Rough figures, taken from calculations and perturbed at random

According to approximate DFT-HSE06, a niobium substitutional on hafnium adjacent to a lutetium substitutional on hafnium in monoclinic HfO2 has a transition level above valence band (+1/0) of 0.37 eV.
According to approximate DFT-HSE06, diffusion of interstitial chromium in Si (q=+1, unpaired electrons: 5) has a migration barrier (in all three dimensions) of 0.34 eV.